Rough figures, taken from calculations and perturbed at random.

Estimated segregation energy (from the interior of Si) for the Ge/Si(001) heterojunction with Sn on an interfacial Ge or Si site (2D concentration of 1.69×10¹⁴ atoms per cm²) (approximate DFT (r2SCAN)): -0.07 eV.
In the case of the Si0.5Ge0.5/Si(110) heterojunction with B on an interfacial Ge or Si site (2D concentration of 0.6×10¹⁴ atoms per cm²) (remark: the alloy is an ordered stand-in), the segregation energy (from the interior of Si) from approximate DFT (r2SCAN) is about -0.17 eV.
If you need the segregation energy (from the interior of Ge) for interstitial copper at the interface of germanium grown on (001)-oriented silicon (2D concentration of 1.69×10¹⁴ atoms per cm²) (remark: another sort of site lies lower), approximate hybrid DFT (HSE06) gives -0.4 eV.
For F as an interstitial at the interface of Ge on Si(001) (0.84×10¹⁴ per cm²), we find the approximate DFT (r2SCAN) segregation energy (from the interior of Ge) to be -0.13 eV.
System: phosphorus replacing germanium or silicon at the interface between the Ge layer and the Si0.25Ge0.75(001) substrate (2D concentration of 1.59×10¹⁴ atoms per cm²) (remark: the alloy is an ordered stand-in); functional: approximate hybrid DFT (HSE06); segregation energy (from the interior of Si0.25Ge0.75): 0.01 eV.
The predicted segregation energy (from the interior of In0.5Al0.5As) for B_Al, B_Ga or B_In at the In0.5Al0.5As/In0.5Ga0.5As(001) interface (2D concentration of 1.44×10¹⁴ atoms per cm²), using approximate DFT (r2SCAN), is 0.00 eV.
The approximate DFT (r2SCAN) number for the segregation energy (from the interior of In0.5Ga0.5As) of interfacial Sn occupying Ga or In lattice sites in the In0.5Ga0.5As/InP(001) heterostructure (2D concentration of 0.72×10¹⁴ atoms per cm²) is about 0.2 eV.
